Machine-learning estimates, not calculations

ML-estimated r²SCAN+rVV10 predicts that Nb$_5$Se$_4$(100) on Zr$_5$Te$_4$(100) has a work of separation of 0.58 J/m2. ML-estimated r²SCAN+rVV10 gives Ta$_5$Si$_3$(101) on Fe$_2$O$_3$(01$\bar{1}$2) (remark: this method failed a lab check: work of separation) a work of separation of 2.67 J/m2. ML-estimated r²SCAN+rVV10 gives P6/mmm AlB2(0001) on 6H SiC(10-10) (remark: this method failed a lab check: work of separation) a work of separation of 3.6 J/m2. ML-estimated r²SCAN+rVV10 gives TaO$_2$(110) on GaP(111)B (remark: this method failed a lab check: work of separation) a work of separation of 0.75 J/m2. ML-estimated r²SCAN+rVV10 gives Zn(0001) on Nb$_3$Se$_4$(10$\bar{1}$0) a work of separation of 1.22 J/m2. ML-estimated r²SCAN+rVV10 gives V$_3$Sb(110) on RbDyO$_2$(10$\bar{1}$4) (remark: this method failed a lab check: work of separation) a work of separation of 1.97 J/m2. ML-estimated r²SCAN+rVV10 gives R-3c NdAlO3(11-20) on F-43m ScNiBi(110) a work of separation of 1.35 J/m2. ML-estimated r²SCAN+rVV10 predicts that P6/mmm LaCu2(0001) on Fd-3m LaRh2(111) has a work of separation of 2.83 J/m2. ML-estimated r²SCAN+rVV10 predicts that HfW$_2$(110) on MgSe$_2$(110) (remark: this method failed a lab check: work of separation) has a work of separation of 3.63 J/m2. ML-estimated r²SCAN+rVV10 predicts that Fe(100) on Co$_2$MnGe(111) has a work of separation of 4.91 J/m2. ML-estimated r²SCAN+rVV10 gives YbHg(110) on InNbO$_4$(110) (remark: this method failed a lab check: work of separation) a work of separation of 2.65 J/m2. ML-estimated r²SCAN+rVV10 gives In(101)/TiAl-terminated Ti$_3$AlC(001) (remark: this method has passed no lab check, and failed one on pairs that react) a work of separation of 2.04 J/m2. ML-estimated r²SCAN+rVV10 predicts that LaLuO$_3$(100) on Rb$_2$Se(110) has a work of separation of 0.95 J/m2. ML-estimated r²SCAN+rVV10 gives CdCN$_2$(01$\bar{1}$2) on PbTe(100) a work of separation of 0.39 J/m2. ML-estimated r²SCAN+rVV10 gives Sr(111)/corundum-structured Al$_2$O$_3$(11$\bar{2}$0) (remark: this method failed a lab check: a work of adhesion's change between two substrates) a work of separation of 1.25 J/m2. ML-estimated r²SCAN+rVV10 gives WSe$_2$(0001) on Cs$_2$SnCl$_6$(111) a work of separation of 0.25 J/m2. ML-estimated r²SCAN+rVV10 predicts that Pm-3m SmRh(100) on R-3m NaInS2(10-14) (remark: this method failed a lab check: work of separation) has a work of separation of 1.99 J/m2. ML-estimated r²SCAN+rVV10 gives ThN(100) on YPd$_3$(100) a work of separation of 3.17 J/m2. ML-estimated r²SCAN+rVV10 predicts that I41md TaP(001) on P63/mmc WSe2(0001) (remark: this method failed a lab check: work of separation) has a work of separation of 1.58 J/m2. ML-estimated r²SCAN+rVV10 gives Ta(110)/LaPO$_4$(010) (remark: this method failed a lab check: a work of adhesion's change between two substrates) a work of separation of 0.93 J/m2. ML-estimated r²SCAN+rVV10 gives AuSn$_4$(110) on Ge(110) (remark: this method failed a lab check: work of separation) a work of separation of 1.43 J/m2. ML-estimated r²SCAN+rVV10 predicts that TaSi$_2$(0001) on CaCd$_2$Sb$_2$(10$\bar{1}$1) (remark: this method failed a lab check: work of separation) has a work of separation of 1.53 J/m2. ML-estimated r²SCAN+rVV10 predicts that Co(0001)/LaAlO$_3$(10$\bar{1}$0) (remark: this method failed a lab check: a work of adhesion's change between two substrates) has a work of separation of 1.24 J/m2. ML-estimated r²SCAN+rVV10 gives I4/mmm NbGa3(001) on Cmcm InI(010) (remark: this method failed a lab check: work of separation) a work of separation of 0.84 J/m2.